Calculated results with some random noise added

Task: estimate the approximate DFT-HSE06 result for the K_i-Ga_Si associate in alpha-quartz silicon dioxide.
Answer: association energy (EF = Ev + Eg/2, energy released on pairing) 1.78 eV

Task: estimate the approximate DFT-HSE06 result for the V_Mg-Sc_Mg associate in magnesia (MgO) [Fm-3m, #225].
Answer: association energy (Sc_Mg (q = +1) + V_Mg (q = -2) → (Sc_Mg-V_Mg) (q = -1), energy released on pairing) 1.4 eV